Approximate values from a learned model (not first-principles results).

MgHg2CdSe4 (space group I-42m, No. 121), In atom occupying a Cd lattice site by ML-DD-RSH-CAM (remark: further charges may be stable) => (+/0) donor level above the valence band 1.6 eV
LaBi5Sb2S12 (space group P21/m) by ML-r²SCAN+rVV10 => electron effective mass 0.4 mₑ
AlSb/Hg0.375Zn0.125Cd0.5S0.5Se0.5 interface, pseudomorphic on InP(001) by ML-HSE06 with spin–orbit coupling (remark: this method failed a lab check) => CBO (second layer relative to the first layer) -1.2 eV
amorphous La41Sb34Ta25 oxynitride with 14% N by ML-r²SCAN (remark: a learned potential made the glass) => formation energy E_f -2.6 eV/atom
rhombohedral GeTe (11-20) on top of rhombohedral RbSmSe2 (0001), fit 2 by ML-r²SCAN+rVV10 with HSE06 band edges (remark: 4f levels left out) => VBO (film relative to the substrate) -0.4 eV
amorphous Hf68Zr21La11 oxide by ML-r²SCAN+rVV10 (remark: a learned potential made the glass) => Young's modulus 136 GPa
CsCl-type NdZn (100) deposited on ε-GaSe (0001) by ML-r²SCAN+rVV10 (remark: this method failed a lab check) => work of separation per unit area 1.7 J m-2
Mg4B3Pd3Ru (space group R-3m) by ML-r²SCAN => mean linear CTE at room temperature 12 10⁻⁶/K